At the ML-r2SCAN level, Au3InNi4Sr2 (P-4m2) shows a C13 of 78 GPa.